Estimates for ideal, clean interfaces

Calculations on Ag(001) on BeO(11−20) (wurtzite structure) with ML-predicted r²SCAN+rVV10 (remark: this method failed a lab check: a work of adhesion's change between two substrates) yield a work of interfacial separation per unit area of 0.53 J m-2.
With ML-predicted r²SCAN+rVV10, we obtain for a film of Hf2Si(101) (I4/mcm) on TaRu(101) (P4/mmm) an interface separation energy of 4.13 J m-2.